1. AgMnSeF2 (P4/mmm): ML-r2SCAN (remark: without LO-TO splitting) highest-frequency Γ mode without LO–TO splitting 381 cm⁻¹
2. amorphous Ta51Ge32Zn17 oxide: ML-r²SCAN+rVV10 (remark: a learned potential made the glass) Young's modulus 82 GPa